Read every value below as a machine-learned estimate of what the stated method would give, not as a calculation or measurement. Some random noise has been added.

For the best-site segregation energy (interface minus semiconductor interior) of a single Si atom replacing Ge placed at the ScGe (CrB type)-on-Ge(001) interface (remark: an idealized interface), ML-estimated r2SCAN yields 0.2 eV.
The ML-estimated r2SCAN number for the best-site segregation energy of Bi on the Si sublattice sitting between the amorphous Sc0.6La0.4O1.5 film and the Si(001) surface (remark: an idealized interface; a learned potential made the glass) is about -0.5 eV.
For reference, the ML-estimated HSE06 neutral complex binding energy for As occupying one N site and Pt at an interstitial site in adjacent positions in the wurtzite GaN lattice is 1.0 eV.
Evaluating the bulk-to-interface segregation energy for substitutional B at the plane of contact between HfSi (FeB type) and Ge(110) (remark: an idealized interface) with ML-estimated r2SCAN gives -0.8 eV.
For Sn at a site normally held by Si at the buried interface of NiGa-covered SiGe(110) (remark: an idealized interface), the dopant segregation energy expected from ML-estimated r2SCAN is about -0.17 eV.
For Nb(110) in contact with S-ended 211 MAX-type Ti2SC(0001) across an interface containing S at 9.0 atoms per nm² (remark: not checked against measurements), the ML-estimated r2SCAN work of separation after relaxation is 0.01 J/m2.
When TiAl(101) on TaN-ended ε-Fe2N-type Ta2N(11-21) with Ti at 8.8 atoms per nm² between them (remark: not checked against measurements) is treated with ML-estimated r2SCAN, the relaxed work of separation (impurity left on the energetically preferred surface) is about 3.45 J/m².
Method: ML-estimated r2SCAN; property: relaxed film-substrate work of separation; structure: the Ga(010)/TaB(111) (CrB structure) interface after the addition of H at 6.8 atoms per nm² (remark: not checked against measurements); value: about 1.8 J/m².
For the interface segregation energy (referenced to the dopant inside the semiconductor, negative if the best interface site attracts it) of a single Sb atom replacing Si at the boundary between Si(111) and a film of WGe2 (MoSi2 type) (remark: an idealized interface), ML-estimated r2SCAN yields -1.0 eV.
